ML-r²SCAN+rVV10 with HSE06 band edges predicts that orthorhombic LaBO3 (101) with a cubic CsAu (110) overlayer has a valence offset (film less substrate) of 3.04 eV.
ML-r²SCAN+rVV10 with HSE06 band edges gives trigonal SrMg2As2 (0001) with a marcasite-type OsSb2 (101) overlayer a valence offset (film less substrate) of 0.55 eV.
ML-r²SCAN+rVV10 with HSE06 band edges predicts that cubic BaSnO3 (110) with a monoclinic Al2O3 (100) overlayer, coincidence cell 2 has a valence offset (film less substrate) of 0.64 eV.
ML-r²SCAN+rVV10 with HSE06 band edges gives trigonal La2O3 (0001) with a cubic C (110) overlayer a valence offset (film less substrate) of 1.19 eV.
ML-r²SCAN+rVV10 with HSE06 band edges gives cubic CaO (100) with a rhombohedral RbLuO2 (10-14) overlayer a valence offset (film less substrate) of -0.05 eV.
ML-r²SCAN+rVV10 with HSE06 band edges predicts that cubic MgSe2 (100) with a B3 BeTe (110) overlayer, coincidence cell 2 has a valence offset (film less substrate) of 0.65 eV.
ML-r²SCAN+rVV10 with HSE06 band edges gives hexagonal WSe2 (0001) with a t-HfO2 (001) overlayer a valence offset (film less substrate) of -3.79 eV.
ML-r²SCAN+rVV10 with HSE06 band edges predicts that hexagonal WSe2 (0001) with a rhombohedral Te4O9 (0001) overlayer has a valence offset (film less substrate) of -2.37 eV.
ML-r²SCAN+rVV10 with HSE06 band edges predicts that half-Heusler NbFeSb (110) with a tetragonal ZnSnP2 (110) overlayer has a valence offset (film less substrate) of -0.20 eV.
ML-r²SCAN+rVV10 with HSE06 band edges predicts that F-43m InSb(100) on R-3 MgTiO3(10-14) has a valence offset (film less substrate) of 4.36 eV.
ML-r²SCAN+rVV10 with HSE06 band edges predicts that 4H SiC (11-20) with a trigonal CuScS2 (11-20) overlayer has a valence offset (film less substrate) of 0.64 eV.
ML-r²SCAN+rVV10 with HSE06 band edges gives tetragonal Ba3TiS5 (001) with an orthorhombic GeS (100) overlayer a valence offset (film less substrate) of 0.22 eV.